Surrogate-model predictions

Task: estimate the surrogate DFT (r2SCAN) result for Be migration by the vacancy mechanism in HfO2 in Pca21 (polar orthorhombic, on Hf's site, paired with a vacancy of Hf, charge -6).
Answer: migration barrier 2.01 eV

Task: estimate the surrogate hybrid DFT (HSE06) result for the B_Si-S_Si complex in 4H-silicon carbide in P63mc.
Answer: binding energy Eb (B_Si[1-] + S_Si[2+] ⇌ (B_Si–S_Si)[1+], positive = bound) 1.12 eV